Estimated by a model fitted to DFT

Crystal & Functional & Remark & Work of separation [J/m²] \\
\hline
P6$_3$/mmc Ru(10$\bar{1}$0) grown on P4/mmm TiAl(110) & ML-estimated r2SCAN+rVV10 & - & 5.07 \\
Au(111) on top of Pd$_2$Si(11$\bar{2}$1) (Fe2P structure) & ML-estimated r2SCAN+rVV10 & this method has passed no lab check, and failed one on pairs that react & 2.26 \\
Im$\bar{3}$m Mo(110) grown on Fm$\bar{3}$m LaBi(100) & ML-estimated r2SCAN+rVV10 & - & 2.21 \\
Fm$\bar{3}$m Cu(110) grown on Pbam Ti$_9$Se$_2$(100) & ML-estimated r2SCAN+rVV10 & - & 3.76 \\
Pbcn W2C(010) on I4/mmm TiH2(101) & ML-estimated r2SCAN+rVV10 & - & 3.63 \\
P2$_1$2$_1$2 Pd$_7$Se$_4$(100) grown on P4/nmm ZrS(001) & ML-estimated r2SCAN+rVV10 & - & 1.31 \\
Pm$\bar{3}$m VTc(100) grown on Fm$\bar{3}$m Ir$_2$P(100) & ML-estimated r2SCAN+rVV10 & - & 6.04 \\
Pnma ThSe$_2$(101) grown on Pnma BaSi$_2$O$_5$(100) & ML-estimated r2SCAN+rVV10 & - & 0.22 \\
I4/mmm TiAl$_3$(112) grown on P6$_3$/mmc Os(10$\bar{1}$0) & ML-estimated r2SCAN+rVV10 & - & 4.81 \\
P6$_3$/mmc Tl(0001) grown on P$\bar{3}$m1 Pd$_3$P$_2$S$_8$(0001) & ML-estimated r2SCAN+rVV10 & this method failed a lab check: work of separation & 0.23 \\
Fd$\bar{3}$m LiGa(111) grown on P6$_3$/mmc Na$_3$P(0001) & ML-estimated r2SCAN+rVV10 & this method failed a lab check: work of separation & 0.73 \\
Fm-3m Ni(111) on Fm-3m Ag(111) & ML-estimated r2SCAN+rVV10 & - & 2.76 \\
Pca2$_1$ HfO$_2$(110) grown on P4$_2$/nmc ZrO$_2$(100) & ML-estimated r2SCAN+rVV10 & - & 3.51 \\
P6$_3$/mcm Hf$_5$Ge$_3$(10$\bar{1}$0) grown on P4/mbm Hf$_3$Ge$_2$(100) & ML-estimated r2SCAN+rVV10 & - & 3.46 \\
Im-3m K(111) on Pm-3m YZn(111) & ML-estimated r2SCAN+rVV10 & - & 0.87 \\
Sr(001) on top of Ti-terminated Ti$_5$Si$_3$(10$\bar{1}$1) (Mn5Si3 structure) & ML-estimated r2SCAN+rVV10 & this method has passed no lab check, and failed one on pairs that react & 1.68 \\